Estimates from a network trained on simulations for possibly hypothetical materials (not calculations)

compound & functional & unrelaxed interfacial cleavage energy [J/m2] \\
\hline
Pb(111)/SnSe2 monolayer contact & ML-r²SCAN+rVV10 & 0.63 \\
monolayer Bi2Te3 on Ca2N & ML-r²SCAN+rVV10 & 2.00 \\
monolayer Sb2Te3 on Pd(110) & ML-r²SCAN+rVV10 & 2.59 \\
monolayer ZrNCl on VN(100) & ML-r²SCAN+rVV10 & 0.54 \\
IrO2(110)/PdS2 monolayer contact & ML-r²SCAN+rVV10 & 0.80 \\
Ir(110)/SnS monolayer contact & ML-r²SCAN+rVV10 & 3.60 \\
Ti(0001)/PbI2 monolayer contact & ML-r²SCAN+rVV10 & 3.08 \\
TaSe2/WSe2 monolayer contact & ML-r²SCAN+rVV10 & 0.32 \\
V(110)/MoSe2 monolayer contact & ML-r²SCAN+rVV10 & 1.80 \\
Mo(111)/GeSe monolayer contact & ML-r²SCAN+rVV10 & 4.47 \\
Al(111)/HfS2 monolayer contact & ML-r²SCAN+rVV10 & 0.51 \\
AuIn2(111)/InSe monolayer contact & ML-r²SCAN+rVV10 & 0.34 \\
Bi(01-12)/Bi2Te3 monolayer contact & ML-r²SCAN+rVV10 & 0.35 \\
monolayer PdSe2 on NbS2 & ML-r²SCAN+rVV10 & 0.33 \\
Sb(0001)/WSe2 monolayer contact & ML-r²SCAN+rVV10 & 0.26 \\
Au(111)/PtTe2 monolayer contact & ML-r²SCAN+rVV10 & 0.94 \\
Nb(110)/Bi2Se3 monolayer contact & ML-r²SCAN+rVV10 & 5.31 \\
monolayer phosphorene on VS2 & ML-r²SCAN+rVV10 & 0.33 \\
Pt3Sn(111)/GeS monolayer contact & ML-r²SCAN+rVV10 & 1.75 \\
Al(100)/SnS2 monolayer contact & ML-r²SCAN+rVV10 & 7.55 \\
Pt3Sn(111)/α-In2Se3 monolayer (tetrahedral In down) contact & ML-r²SCAN+rVV10 & 0.49 \\
Rh(111)/ZrSe2 monolayer contact & ML-r²SCAN+rVV10 & 1.57 \\
Cd(0001)/HfSe2 monolayer contact & ML-r²SCAN+rVV10 & 0.52 \\
Mo(111)/GeS monolayer contact & ML-r²SCAN+rVV10 & 4.55 \\